Machine-learning estimates, not calculations

## zinc-blende AlAs, complex of beryllium replacing an aluminum atom and substitutional antimony on the aluminum sublattice
ML-estimated HSE06 results
equilibrium binding energy at the valence band's top: 0.72 eV

## α-Al2O3, complex of Cl at an O site and Sr on the Al site
ML-estimated HSE06 results
remark: shallow levels aren't counted
+3/+2 thermodynamic level below the CBM: 8.1 eV

## zinc-blende BAs, interstitial Ta atoms carrying total charge 0
ML-estimated HSE06 results
energy barrier for diffusion (excluding formation): 2.58 eV

## cassiterite (SnO2), Ti occupying one Sn site and the Ga-on-Sn substitution side by side
ML-HSE06 results
binding energy for E_F pinned at the conduction band's bottom: 0.08 eV

## polar orthorhombic hafnium(IV) oxide (Pca21), vanadium interstitial neighboring a H interstitial
ML-estimated HSE results
binding energy of the complex ((H_i-vanadium_i)²⁻ from H_i⁻ + vanadium_i⁻, positive if bound): 0.35 eV

## 3C-SiC, Zr_C–V_C pair carrying total charge +1
ML-r2SCAN results
rate-limiting migration barrier: 4.95 eV

## ZnSe (F-43m), migration of interstitial ruthenium, zinc-blende, charge +1
estimated r2SCAN results
energy barrier for diffusion (excluding formation): 0.61 eV

## zinc-blende GaSb, +1 state of Re in interstitial configuration
estimated r2SCAN results
rate-limiting migration barrier: 0.93 eV

## fluorite CeO2, one Cl atom in place of a host O atom directly beside Ta substituting for Ce
estimated HSE06 results
remark: shallow levels aren't counted
+2/+1 ionization level above the VBM: 3.01 eV

## InGaZnO4 (P2/m), As migration by the interstitial mechanism, ordered crystalline, charge +1
ML-estimated r2SCAN results
migration barrier: 0.81 eV

## CdTe, F_Te with a neighbouring V_Te, q = +3, zinc-blende
ML-HSE06 results
migration barrier: 1.1 eV

## ZrSiO4, C_O-V_O pair [-2], zircon-type
ML-estimated r2SCAN results
migration barrier: 3.89 eV

## HfZrO4, mobile interstitial Ba [+2], ordered ferroelectric
ML-estimated HSE06 results
rate-limiting migration barrier: 1.85 eV

## monoclinic ZrO2, vacant O site and the F_i defect on neighbouring sites
ML-HSE06 results
remark: shallow levels aren't counted
transition level above valence band (0/-1): 4.38 eV

## c-Si, nearest-neighbor pair of a Mn atom at an interstitial site and interstitial Mn
ML-estimated HSE06 results
Fermi-level-dependent binding energy at the valence band's top: -0.04 eV

## wurtzite AlN, Y_Al substitutional defect paired with substitutional O on the N site at nearest-neighbour distance
surrogate HSE06 results
pair binding energy (O_N(-1) + Y_Al(0) → O_N–Y_Al(-1)): 0.95 eV